Approximate values from a learned model for known or invented materials

When tetragonal Ta5VMo4 in P4/mmm, tetragonal is calculated with ML-r2SCAN, the intrinsic resistivity at 300 K is 18 μΩ·cm.
We ran ML-PBEsol on monoclinic Na2Sr3Cu4 in Pc, monoclinic and found that its intrinsic resistivity at 300 K is 22 μΩ·cm.
We ran ML-r2SCAN on monoclinic YThCd4SbAu8 in Cc, monoclinic and found that its intrinsic resistivity at 300 K is 39 μΩ·cm.
We ran ML-r2SCAN on tetragonal Si2MgGa2 in P4/mbm, tetragonal and found that its intrinsic resistivity at 300 K is 23 μΩ·cm.